Machine-learning estimates, not calculations

{"compound": "WC-type ZrTe(10-10)/hexagonal PtSb(10-11)", "method": "ML-predicted r2SCAN+rVV10", "work of separation per unit area [J m-2]": 0.99}